Surrogate-model predictions for known or invented materials (not first-principles results).

| Formula | Method | Remark | Mass per unit volume [g/cc] |
|---|---|---|---|
| a-Co0.49Y0.34P0.1Ge0.07 | ML-DFT-r2SCAN | a learned potential made the glass | 6.2 |